monoclinic Co21La5B3 in Cm | ML-DFT (r2SCAN) | mean linear thermal expansion at 300 K: 13.1 ppm/K
Ca2ZnSb2 in Cmc21 | ML-r²SCAN+rVV10 | predicted band gap: 0.47 eV
AgNbAs2Se6 in bilayer form | ML-r²SCAN+rVV10 (remark: this method failed a lab check) | work of separation: 0.311 J/m²
amorphous (PbO)0.771(Y2O3)0.205(TiO2)0.024 | ML-r²SCAN+rVV10 (remark: a learned potential made the glass) | density: 7.18 g/cm³
amorphous Ge48As6S46 (at.%) | ML-r²SCAN with HSE06's shift (remark: a learned potential made the glass; this method failed a lab check) | predicted Tauc gap: 0.88 eV
CaSnO3/LaAlO3 interface, coherently strained to (001)-oriented PbZr0.25Ge0.75O3 | an ML model of a dielectric-dependent hybrid+SOC (remark: this method failed a lab check) | hole barrier from the first layer into the second: -0.82 eV
orthorhombic Rh2NiV5 in Imm2 | ML-DFT (r2SCAN) | bulk modulus: 223 GPa
In0.0625Al0.6875Ga0.25Sb/In0.5Ga0.5As0.875Sb0.125 interface, coherently strained to (110)-oriented GaAs0.3125Sb0.6875 | ML-HSE06+SOC (remark: this method failed a lab check) | hole barrier from the first layer into the second: 0.43 eV
monoclinic YAs3O9 in Cc, at 300 K | ML-DFT (r2SCAN) | isotopically pure lattice thermal conductivity: 1.09 W/(m K)
monoclinic InBeKF4 in P2_1 | ML-hybrid DFT (HSE06) | predicted band gap: 4.22 eV
triclinic Nb2Ba2O7 in P-1, Rh atom occupying a Nb lattice site (Rh_Nb) | an ML model of the study of a defect (r²SCAN, against HSE06's band edges) (remark: further charges may be stable) | defect's formation energy in mid-gap, under the growth that favours it: 1.61 eV
Ca9In3N2 in P-3m1 | ML-DFT (r2SCAN) | plasma frequency: 2.52 eV
amorphous SiO2/HfO2 with an oxide layer of 75% Al and 25% Tl | ML-DFT (r2SCAN) (remark: a learned potential made the glass; this method failed a lab check; the HfO2 is largely crystalline) | threshold shift: -0.313 V
trigonal Mg2BaSb2 in P-3m1 | ML-DFT (r2SCAN) | electronic permittivity by r2SCAN: 8.8
monoclinic Nb2Mg2CuO8 in C2/c | ML-DFT (r2SCAN) | static dielectric constant: 16.7
MgTe/Hg0.0625Cd0.9375Te on GaSb(001) | ML-HSE06+SOC (remark: this method failed a lab check) | hole barrier from the first layer into the second: -0.84 eV